Estimates for ideal, clean interfaces

According to surrogate r2SCAN+rVV10, I4/mmm NbGa3(001) on P4/nmm BiOI(001) (remark: this method failed a lab check: work of separation) has a work of separation W_sep of 0.44 J/m².

At the surrogate r2SCAN+rVV10 level, cubic GaAs(111)A deposited on rhombohedral RbSmS2(0001) shows a work of separation W_sep of 0.28 J/m².

At the surrogate r2SCAN+rVV10 level, tetragonal LaOF(100) deposited on orthorhombic Na3AgO2(110) shows a work of separation W_sep of 1.29 J/m².

According to surrogate r2SCAN+rVV10, W(100) [Im-3m] deposited on tetragonal Rb2CaH4(001) (remark: this method failed a lab check: work of separation) has a work of separation W_sep of 0.76 J/m².

According to surrogate r2SCAN+rVV10, hexagonal MnAs(10-10) deposited on cubic TiW(110) [bcc (110)] has a work of separation W_sep of 2.97 J/m².

According to surrogate r2SCAN+rVV10, a Ca(001) coating on Y2Si2O7(110) (remark: this method failed a lab check: a work of adhesion's change between two substrates) has a work of separation W_sep of 1 J/m².

At the surrogate r2SCAN+rVV10 level, rhombohedral MgAl2Se4(0001) deposited on trigonal Tm2O2S(0001) shows a work of separation W_sep of 0.41 J/m².

At the surrogate r2SCAN+rVV10 level, tetragonal TaRu(101) deposited on cubic ThP(100) shows a work of separation W_sep of 2.61 J/m².

At the surrogate r2SCAN+rVV10 level, cubic Pb(111) deposited on orthorhombic KAuO2(001) (remark: this method failed a lab check: work of separation) shows a work of separation W_sep of 0.26 J/m².

At the surrogate r2SCAN+rVV10 level, Fm-3m Co2FeGa(111) on F-43m GaAs(111)A (remark: this method failed a lab check: work of separation) shows a work of separation W_sep of 2.93 J/m².

According to surrogate r2SCAN+rVV10, orthorhombic NaAlF4(010) deposited on cubic MgSe(100) has a work of separation W_sep of 0.25 J/m².

At the surrogate r2SCAN+rVV10 level, trigonal BaMg2As2(0001) deposited on cubic LiBr(110) shows a work of separation W_sep of 0.42 J/m².

According to surrogate r2SCAN+rVV10, tetragonal Ta3B2(110) deposited on hexagonal Pd2Si(0001) has a work of separation W_sep of 3.95 J/m².

According to surrogate r2SCAN+rVV10, Fe(110) on HfN(001) (rock salt structure) (remark: this method has passed no lab check, and failed one on pairs that react) has a work of separation W_sep of 3.14 J/m².

According to surrogate r2SCAN+rVV10, W(111) [Pm-3n] deposited on trigonal CaCd2P2(0001) (remark: this method failed a lab check: work of separation) has a work of separation W_sep of 3.03 J/m².

At the surrogate r2SCAN+rVV10 level, P6/mmm LaGa2(10-12) on Pnma IrSi(011) shows a work of separation W_sep of 2.51 J/m².